Neural-network predictions (not simulated directly):

At the ML-r2SCAN+rVV10 level, TiO2-terminated SrTiO3(001) covered by Mg(0001) (remark: this method failed a lab check) shows a work of separation (WoS) of 1.3 J/m².
According to ML-r2SCAN+rVV10, ZnTiO3(0001) covered by Cd(0001) (remark: this method failed a lab check) has a work of separation (WoS) of 0.8 J/m².
At the ML-r2SCAN+rVV10 level, W-terminated W2B(001) covered by Ca(111) (remark: this method failed a lab check) shows a work of separation (WoS) of 2.4 J/m².
At the ML-r2SCAN+rVV10 level, TaN-terminated ε-TaN-type TaN(0001) covered by Pt(001) (remark: this method failed a lab check) shows a work of separation (WoS) of 2.9 J/m².
According to ML-r2SCAN+rVV10, Rh(111) on SrSnO3(001) (orthorhombic perovskite structure) (remark: this method failed a lab check) has a work of separation (WoS) of 1.9 J/m².
At the ML-r2SCAN+rVV10 level, Ag(001) on Si2N2O(010) (sinoite structure) (remark: this method failed a lab check) shows a work of separation (WoS) of 1.2 J/m².
At the ML-r2SCAN+rVV10 level, TiN(110) covered by Cu(001) (remark: this method failed a lab check) shows a work of separation (WoS) of 2.8 J/m².
According to ML-r2SCAN+rVV10, Pt(111) on Ti-ended Ti2SnC(0001) (211 MAX structure) (remark: this method failed a lab check) has a work of separation (WoS) of 6.1 J/m².
According to ML-r2SCAN+rVV10, RuAl(110) on SrO(110) (rock salt structure) (remark: this method failed a lab check) has a work of separation (WoS) of 1.5 J/m².
According to ML-r2SCAN+rVV10, La-terminated La2SiO5(010) covered by Ta(110) (remark: this method failed a lab check) has a work of separation (WoS) of 1.5 J/m².
At the ML-r2SCAN+rVV10 level, La(111) on Mo2N(001) (anti-anatase structure) (remark: this method failed a lab check) shows a work of separation (WoS) of 2.9 J/m².
At the ML-r2SCAN+rVV10 level, Pb(111) on La-ended La2SiO5(010) (X1 oxyorthosilicate structure) (remark: this method failed a lab check) shows a work of separation (WoS) of 0.5 J/m².
According to ML-r2SCAN+rVV10, Ce(001) on W2B(101) (CuAl2 structure) (remark: this method failed a lab check) has a work of separation (WoS) of 3.9 J/m².
At the ML-r2SCAN+rVV10 level, Ni2B(112) covered by Sr(111) (remark: this method failed a lab check) shows a work of separation (WoS) of 2.5 J/m².
At the ML-r2SCAN+rVV10 level, SnO2(110) covered by W(110) (remark: this method failed a lab check) shows a work of separation (WoS) of 2.6 J/m².
According to ML-r2SCAN+rVV10, MoC(10−10) covered by Cu(111) (remark: this method failed a lab check) has a work of separation (WoS) of 3.7 J/m².
According to ML-r2SCAN+rVV10, LiNbO3(11−20) covered by Au(111) (remark: this method failed a lab check) has a work of separation (WoS) of 0.6 J/m².
According to ML-r2SCAN+rVV10, ReB2(10−10) covered by Ir(111) (remark: this method failed a lab check) has a work of separation (WoS) of 5.2 J/m².
At the ML-r2SCAN+rVV10 level, LaOBr(001) covered by Sr(001) (remark: this method failed a lab check) shows a work of separation (WoS) of 0.3 J/m².
According to ML-r2SCAN+rVV10, SrHfO3(001) covered by TiN(001) (remark: this method failed a lab check) has a work of separation (WoS) of 1.4 J/m².
At the ML-r2SCAN+rVV10 level, ZrSiO4(101) covered by CuAu(101) (remark: this method failed a lab check) shows a work of separation (WoS) of 1.0 J/m².
At the ML-r2SCAN+rVV10 level, β-gallia-type Al2O3(100) covered by Rh(001) (remark: this method failed a lab check) shows a work of separation (WoS) of 0.9 J/m².
At the ML-r2SCAN+rVV10 level, LaGaO3(120) covered by Sb(0001) (remark: this method failed a lab check) shows a work of separation (WoS) of 0.4 J/m².
At the ML-r2SCAN+rVV10 level, W(110) on LaPO4(010) (monazite structure) (remark: this method failed a lab check) shows a work of separation (WoS) of 0.9 J/m².